These calculated values have been blurred a little, so none is exact

compound & system & functional & remark & result \\
\hline
2H-Se$_2$W & Vac$_{Se}$-N$_{Se}$ pair & approximate DFT-HSE06 & - & transition level ε(1+/0) measured from the VBM 0.55 eV \\
α-quartz O$_2$Si & Ga$_{Si}$-C$_{O}$ pair & approximate DFT-HSE06 & C_O–Ga_Si(-3) may not be converged; C_O–Ga_Si can rearrange into a lower defect & transition level ε(2-/3-) measured from the VBM 6.53 eV \\